Surrogate-model predictions

With ML-predicted HSE06, we obtain for substitutional carbon on the oxygen site complexed with substitutional tantalum on the indium site in bixbyite In2O3 (remark: shallow levels aren't counted) an ε(0/+) − Ev of 2.36 eV.
With ML-predicted HSE06, we obtain for substitutional selenium on the oxygen site complexed with carbon at an interstitial site in alpha-quartz SiO2 (remark: shallow levels aren't counted) an ε(0/+) − Ev of 3.34 eV.
Calculations on Mn on Hf's site next to a vacancy of O in monoclinic HfO2 [P21/c] with surrogate HSE06 (remark: shallow levels aren't counted) yield an ε(2+/3+) − Ev of 0.56 eV.
Calculations on substitutional fluorine on the oxygen site complexed with copper at an interstitial site in sapphire (Al2O3) with ML-predicted HSE06 (remark: shallow levels aren't counted) yield an ε(2-/0) − Ev of 7.57 eV.
With ML-estimated HSE06, we obtain for substitutional calcium on the tin site complexed with substitutional antimony on the tin site in rutile SnO2 (remark: shallow levels aren't counted) an acceptor ionization energy (-/0) of 0.88 eV.
Calculations on substitutional scandium on the hafnium site complexed with substitutional yttrium on the hafnium site in tetragonal HfSiO4 [I41/amd] with ML-HSE06 (remark: shallow levels aren't counted) yield an acceptor ionization energy (-/0) of 0.6 eV.
Calculations on substitutional antimony on the beryllium site complexed with potassium at an interstitial site in wurtzite BeO with ML-estimated HSE06 (remark: shallow levels aren't counted) yield an ε(2+/4+) − Ev of 2.5 eV.
With estimated HSE06, we obtain for substitutional sulfur on the oxygen site complexed with substitutional tantalum on the hafnium site in monoclinic ordered Hf0.5Zr0.5O2 [Pc] (ordered alloy) (remark: shallow levels aren't counted) an ε(3+/5+) − Ev of 1.4 eV.